ML estimates (not calculations).

Calculations on a film of Fd-3m MgIn2S4(100) on I-42d AgAlTe2(110) with ML-r²SCAN+rVV10 with HSE06 band edges yield a valence band lineup (MgIn2S4 measured from AgAlTe2) of -1.77 eV.
Calculations on Zn2I5Cl (space group P2_1/m) with ML-r2SCAN yield a predicted bandgap energy of 1.83 eV.
Calculations on the interface of PbZr0.5Ti0.5O3 with SrHf0.25Sn0.75O3, pseudomorphic on KSbO3(001) with an ML model of a dielectric-dependent hybrid + SOC (remark: this method failed a lab check) yield a conduction band lineup (SrHf0.25Sn0.75O3 measured from PbZr0.5Ti0.5O3) of 0.82 eV.
Calculations on V_{S}^{×} in CsAuGeS4 (space group Cm) (at the S-rich extreme) with ML-HSE06+D3 yield a formation energy of 0.87 eV.
With an ML model of a dielectric-dependent hybrid + SOC, we obtain for NaNbO3/Ba0.5Sr0.5Hf0.25Sn0.75O3 on BaTiO3(001) (remark: this method failed a lab check) a conduction band lineup (Ba0.5Sr0.5Hf0.25Sn0.75O3 measured from NaNbO3) of 1.42 eV.
Calculations on the (10-1) surface of YAgCa2S4 (space group P2/m) (from the bulk band edges) with ML-r2SCAN yield an E_vac − E_VBM of 4.62 eV.
Calculations on V_{As} in LiBeGaAs2 (space group P-4m2) (under the most favorable growth conditions for the defect) with ML-r²SCAN with HSE06 band edges (remark: further charges may be stable) yield a defect formation energy E^f for a mid-gap Fermi level of 2.30 eV.
With ML-r2SCAN, we obtain for crystalline Ta3Pt/a-HfO2, with 7 O/nm² at the interface (remark: a learned potential made the glass) a work of separation W_sep without relaxation of 3.08 J/m2.
Calculations on BaRuSn4 (space group I4/mcm) with ML-r2SCAN yield a bulk modulus B_0 of 59 GPa.
Calculations on a Hf2WZn(103) slab (space group P4/mmm) with ML-BEEF-vdW, on RPBE's structures yield a H adsorption energy (BEEF-vdW) of -0.91 eV.
With ML-HSE06 + SOC, we obtain for the interface of ZnS0.4375Se0.375Te0.1875 with AlAs0.1875P0.625Sb0.1875, pseudomorphic on GaAs(001) (remark: this method failed a lab check) a conduction band lineup (AlAs0.1875P0.625Sb0.1875 measured from ZnS0.4375Se0.375Te0.1875) of -0.15 eV.
With ML-r²SCAN+U+rVV10 and HSE06, we obtain for Cs3NaFeCl6 (space group C2/c) a static ε_r of 6.22.
Calculations on Sm2Ga2Cu (space group Immm) with ML-r²SCAN, quasi-harmonic to first order yield an α_V/3 at 300 K (r2SCAN) of 13.7 ppm/K.
With ML-r²SCAN with HSE06's shift, we obtain for amorphous 73.6SiO2·10.9Sc2O3·11.5SrO·4B2O3 (remark: a learned potential made the glass; this method failed a lab check) a predicted Tauc gap of 6.37 eV.
Calculations on a dilute Fe solute in Sn (space group Fm-3m) with ML-r2SCAN yield a solution energy relative to the elemental solute of 1.48 eV.
With ML-HSE06, we obtain for DyAu3Te3 (space group R-3) (remark: 4f levels left out) a predicted bandgap energy of 0.86 eV.
With ML-r²SCAN+rVV10, we obtain for InPdSe (space group P2_13) a bulk modulus B_0 of 91 GPa.
With ML-HSE06, we obtain for Fe2Te2Se (space group Cc) a high-frequency relative permittivity of 10.8.
Calculations on amorphous La0.56Si0.28Y0.16O1.036N0.403 with ML-r2SCAN (remark: a learned potential made the glass) yield a formation energy per atom (ΔE_f) of -2.87 eV per atom.
Calculations on Ca6Sn3Bi2Ru4O24 (space group R-3) with ML-PBEsol+U yield a high-frequency relative permittivity of 9.5.
With ML-r²SCAN+rVV10, we obtain for ML SnO supported on NbC(100) an ideal work of separation (unrelaxed) of 0.66 J/m2.
Calculations on Ca2IrZn (space group Amm2) with ML-r2SCAN yield a formation energy per atom of -0.37 eV per atom.
Calculations on CdZnSe2 (space group R3m) with ML-HSE06+D3 yield a high-frequency relative permittivity of 6.07.
With ML-r²SCAN on a learned potential's paths, we obtain for barium diffusing interstitially in BaTi2O5 (space group Cmcm) (ion charge: 2, path: the easiest) a diffusion barrier of 1.45 eV.